Surrogate-model predictions:

At the ML-r2SCAN shifted to the HSE06 gap level, Al$_4$FeSi$_2$S$_6$ in I-42m, No. 121 shows a direct optical absorption coefficient α at λ = 589 nm of 0.1 per μm. According to ML-r2SCAN+rVV10 shifted to the HSE06 gap, Rb$_3$Mg$_2$PdS$_6$ in P1, No. 1 has a direct optical absorption coefficient α at λ = 589 nm of 13.0 per μm. According to ML-r2SCAN shifted to the HSE06 gap, Li$_3$VS$_4$ in P-43m, No. 215 has a direct optical absorption coefficient α at λ = 589 nm of 0.0 per μm. At the ML-r2SCAN+U shifted to the HSE06 gap level, NiSm2CoO5 in No. 71 shows a direct optical absorption coefficient α at λ = 589 nm of 0.0 per μm. According to ML-r2SCAN+rVV10 shifted to the HSE06 gap, C$_{14}$H$_{14}$CdP$_2$O$_5$S$_2$ in C2/c, No. 15 has a direct optical absorption coefficient α at λ = 589 nm of 0.0 per μm. According to ML-r2SCAN shifted to the HSE06 gap, Fr$_2$NaLiMo$_6$O$_{20}$ in Pnma, No. 62 has a direct optical absorption coefficient α at λ = 589 nm of 0.0 per μm. According to ML-r2SCAN+rVV10 shifted to the HSE06 gap, Rb$_4$CrP$_2$PbSe$_8$S$_2$ in P2$_1$, No. 4 has a direct optical absorption coefficient α at λ = 589 nm of 0.6 per μm. According to ML-r2SCAN shifted to the HSE06 gap, Ag$_2$CaGeS$_4$ in Pmn2$_1$, No. 31 has a direct optical absorption coefficient α at λ = 589 nm of 0.0 per μm. At the ML-r2SCAN shifted to the HSE06 gap level, BaSn$_2$BrF$_5$ in P4/nmm, No. 129 shows a direct optical absorption coefficient α at λ = 589 nm of 0.0 per μm. At the ML-r2SCAN shifted to the HSE06 gap level, WMoO$_6$ in P1, No. 1 shows a direct optical absorption coefficient α at λ = 589 nm of 0.0 per μm. According to ML-r2SCAN shifted to the HSE06 gap+SOC, BiIn(SO$_3$)$_3$ in P2$_1$2$_1$2$_1$, No. 19 has a direct optical absorption coefficient α at λ = 589 nm of 0.0 per μm. At the ML-r2SCAN+rVV10 shifted to the HSE06 gap level, Cd3Mo2(SO4)F10 in Fdd2 shows a direct optical absorption coefficient α at λ = 589 nm of 0.0 per μm. At the ML-r2SCAN+rVV10 shifted to the HSE06 gap level, Gd2TeSe2 in P-1 shows a direct optical absorption coefficient α at λ = 589 nm of 0.0 per μm. According to ML-r2SCAN shifted to the HSE06 gap, CuHNO$_4$ in R-3, No. 148 has a direct optical absorption coefficient α at λ = 589 nm of 0.0 per μm. According to ML-r2SCAN+U shifted to the HSE06 gap, Ni$_3$B$_7$O$_{13}$Br in R3c, No. 161 has a direct optical absorption coefficient α at λ = 589 nm of 0.0 per μm. According to ML-r2SCAN shifted to the HSE06 gap, RbKIn2O2 in Cm, No. 8 has a direct optical absorption coefficient α at λ = 589 nm of 2.7 per μm. At the ML-r2SCAN shifted to the HSE06 gap level, Ag$_3$AuS$_2$ in R32, No. 155 shows a direct optical absorption coefficient α at λ = 589 nm of 0.1 per μm. According to ML-r2SCAN shifted to the HSE06 gap, TlSr$_2$NbO$_6$ in P2$_1$/c, No. 14 has a direct optical absorption coefficient α at λ = 589 nm of 0.0 per μm. At the ML-r2SCAN shifted to the HSE06 gap level, Zn$_3$P$_2$O$_8$ in Cmce, No. 64 shows a direct optical absorption coefficient α at λ = 589 nm of 0.0 per μm. According to ML-r2SCAN+rVV10 shifted to the HSE06 gap, Fr$_2$AgBiI$_3$Br$_3$ in Pmmm, No. 47 has a direct optical absorption coefficient α at λ = 589 nm of 0.0 per μm. At the ML-r2SCAN shifted to the HSE06 gap level, Rb2Co3S4 in P21 shows a direct optical absorption coefficient α at λ = 589 nm of 0.0 per μm. According to ML-r2SCAN+rVV10 shifted to the HSE06 gap, HgZn$_2$O$_2$S in Cmc2$_1$, No. 36 has a direct optical absorption coefficient α at λ = 589 nm of 6.2 per μm. According to ML-r2SCAN+rVV10 shifted to the HSE06 gap, Ca$_4$SnSe$_5$ in I4, No. 79 has a direct optical absorption coefficient α at λ = 589 nm of 0.0 per μm. At the ML-r2SCAN+U shifted to the HSE06 gap level, ZnHg$_2$W$_5$O$_{14}$ in C2, No. 5 shows a direct optical absorption coefficient α at λ = 589 nm of 6.5 per μm. According to ML-r2SCAN+rVV10 shifted to the HSE06 gap, C$_{16}$H$_{18}$I$_2$N$_4$ in R3, No. 146 has a direct optical absorption coefficient α at λ = 589 nm of 0.0 per μm. According to ML-r2SCAN shifted to the HSE06 gap, PmP$_2$O$_6$Br in P2$_1$/c, No. 14 has a direct optical absorption coefficient α at λ = 589 nm of 0.0 per μm. According to ML-r2SCAN shifted to the HSE06 gap, Rb$_2$Pb(TeO$_3$)$_2$ in P1, No. 1 has a direct optical absorption coefficient α at λ = 589 nm of 0.0 per μm. At the ML-r2SCAN shifted to the HSE06 gap level, Hg3Ag3LiRb8KF24 in P31m shows a direct optical absorption coefficient α at λ = 589 nm of 11.8 per μm. According to ML-r2SCAN+U+rVV10 shifted to the HSE06 gap, K$_5$CrBr$_8$ in Cmmm, No. 65 has a direct optical absorption coefficient α at λ = 589 nm of 0.0 per μm. At the ML-r2SCAN shifted to the HSE06 gap level, Li2CeCdO4 in No. 10 shows a direct optical absorption coefficient α at λ = 589 nm of 0.0 per μm. According to ML-r2SCAN+U+rVV10 shifted to the HSE06 gap, LiPbCrCl$_6$ in P312, No. 149 has a direct optical absorption coefficient α at λ = 589 nm of 0.0 per μm. At the ML-r2SCAN+rVV10 shifted to the HSE06 gap level, Ag2Zn2Rb2KCl15 in C2/m shows a direct optical absorption coefficient α at λ = 589 nm of 14.3 per μm.